Surrogate-model predictions

With estimated r²SCAN+rVV10, we obtain for Fd-3m YRh2(100) on Fm-3m Ni(100) a work of separation of 3.53 J/m².

Calculations on PdCu3(100) grown on ThSe2(101) with estimated r²SCAN+rVV10 (remark: this method failed a lab check: work of separation) yield a work of separation of 1.61 J/m².

Calculations on ScGe2(010) grown on Sr3P4(100) with estimated r²SCAN+rVV10 (remark: this method failed a lab check: work of separation) yield a work of separation of 1.37 J/m².

With estimated r²SCAN+rVV10, we obtain for HoRh(111) grown on BeO(0001)A (remark: this method failed a lab check: work of separation) a work of separation of 2.06 J/m².

Calculations on F-43m NiMnSb(110) on P63/mmc Ru(0001) with estimated r²SCAN+rVV10 yield a work of separation of 3.64 J/m².

Calculations on PtSe2(0001) grown on SrN2O6(111) with estimated r²SCAN+rVV10 (remark: this method failed a lab check: work of separation) yield a work of separation of 0.21 J/m².

With estimated r²SCAN+rVV10, we obtain for P63/mmc Pt2Si3(10-10) on Pm-3m BaNbO3(110) a work of separation of 1.69 J/m².

With estimated r²SCAN+rVV10, we obtain for SrSe(100) grown on CsCl(110) a work of separation of 0.28 J/m².

Calculations on ZnGa2O4(100) grown on KH(100) with estimated r²SCAN+rVV10 yield a work of separation of 1.29 J/m².

Calculations on NdZn(110) grown on ZrTe(10-11) with estimated r²SCAN+rVV10 yield a work of separation of 2.15 J/m².

With estimated r²SCAN+rVV10, we obtain for WC(10-10) grown on ZrIr3(111) a work of separation of 4.92 J/m².

Calculations on ZrSi2(021) grown on TlBr(110) with estimated r²SCAN+rVV10 (remark: this method failed a lab check: work of separation) yield a work of separation of 0.54 J/m².

With estimated r²SCAN+rVV10, we obtain for Be(10-11) grown on Tc(0001) a work of separation of 4.53 J/m².

With estimated r²SCAN+rVV10, we obtain for Ta3S2(010) grown on Nb5Te4(110) a work of separation of 0.63 J/m².

With estimated r²SCAN+rVV10, we obtain for VH2(111) grown on monoclinic BiVO4(010) (remark: this method failed a lab check: work of separation) a work of separation of 1.4 J/m².

Calculations on LaCu2(10-11) grown on TiAl(101) with estimated r²SCAN+rVV10 yield a work of separation of 2.52 J/m².

Calculations on Mo2N(100) grown on Ti(10-11) with estimated r²SCAN+rVV10 yield a work of separation of 4.59 J/m².

With estimated r²SCAN+rVV10, we obtain for Ca(110) grown on Cs2O(10-14) (remark: this method failed a lab check: work of separation) a work of separation of 0.89 J/m².

With estimated r²SCAN+rVV10, we obtain for SrO(100) grown on Y3TaO7(010) a work of separation of 0.93 J/m².

Calculations on Immm RbO(001) on Fm-3m Li2Se(110) with estimated r²SCAN+rVV10 yield a work of separation of 0.22 J/m².

Calculations on PrCd(111) grown on tetragonal YSi2(001) with estimated r²SCAN+rVV10 yield a work of separation of 2.22 J/m².

With estimated r²SCAN+rVV10, we obtain for Ca(111)/AlN(11−20) (remark: this method failed its lab check) a work of separation of 1.92 J/m².

With estimated r²SCAN+rVV10, we obtain for YGe3(010) grown on HfRu(100) a work of separation of 4.41 J/m².

With estimated r²SCAN+rVV10, we obtain for Pt2Si(100) grown on HoHg(100) a work of separation of 3.72 J/m².